ML-r²SCAN gives YPt2 in Fd-3m an A^U of 0.28. ML-r²SCAN gives U2OsZr3 in P6_3/mmc an A^U of 0.16. ML-r²SCAN predicts that Sr2Pd4NiGe3 in P-4m2 has an A^U of 0.9. ML-r²SCAN predicts that Y4SiSn2Ge in Cm has an A^U of 0.6. ML-r²SCAN predicts that NiZnCr4O8 in Amm2 has an A^U of 0.3. ML-r²SCAN predicts that Zr3Bi2 in Pnma has an A^U of 0.3. ML-r2SCAN+rVV10 gives Li2SnGeSe4 in Pmn2_1 an A^U of 0.9. ML-r2SCAN+rVV10 predicts that NaMgCu2BiTe4 in P2_1/c has an A^U of 1.1. ML-r²SCAN predicts that Sc4Ga2S in I4/mmm has an A^U of 0.7. ML-r2SCAN+rVV10 predicts that Ge9H9NO2S in P-1 has an A^U of 2.3. ML-r²SCAN gives Mg7(VO4)2(OH)8 in P3m1 an A^U of 0.6. ML-r²SCAN gives Y2Rh4CuSb3 in P-4m2 an A^U of 0.7. ML-r²SCAN predicts that Sr3Ta14Al3VSn2Pt in P-62m has an A^U of 0.6. ML-r2SCAN+U gives MgVIn2Ru2O12 in Cmc21 an A^U of 0.8. ML-r²SCAN predicts that SrLuVFe2O8 in Cmcm has an A^U of 0.6. ML-r²SCAN gives LiNdAs4N8 in Pnma an A^U of 0.19. ML-r²SCAN predicts that Sr4Cu3Pd in I-4m2 has an A^U of 0.23. ML-r2SCAN+U predicts that HfZrSn2As4O12 in R3 has an A^U of 2.5. ML-r²SCAN gives Y10TeSeS10 in P3m1 an A^U of 0.8. ML-r²SCAN gives Ba2Mg3Cd10P2O20 in C2/m an A^U of 0.23. ML-r²SCAN predicts that Fe5RuAl in P4/mmm has an A^U of 2.5. ML-r²SCAN predicts that DyZn3Cr2Ga2Ir6 in P-3m1 has an A^U of 0.5. ML-r²SCAN predicts that YTiAg in P63/mcm has an A^U of 0.4. ML-r²SCAN gives ScZn2Ga in P4/mmm an A^U of 0.4. ML-r²SCAN predicts that ScInSi2 in P-6m2 has an A^U of 0.8. ML-r²SCAN gives Zr2Co4GaSi in R-3m an A^U of 0.21. ML-r²SCAN predicts that IrNi2 in Immm has an A^U of 0.9. ML-r²SCAN gives BaTiV2O8 in P-3m1 an A^U of 0.8. ML-r²SCAN predicts that Ti2Pt9Ga in P4/mmm has an A^U of 0.24. ML-r²SCAN gives Ba3AlP3 in Pnma an A^U of 0.3. ML-r²SCAN predicts that BaB8O11(OH)4 in P2_1 has an A^U of 1.9. ML-r²SCAN gives BaPt(VO4)2 in P-3 an A^U of 0.8.